Neural-network predictions for possibly hypothetical materials (not calculations).

TiHfSiGe [F-43m] | ML-r²SCAN | vibrational free energy (100 K) 35.8 meV/atom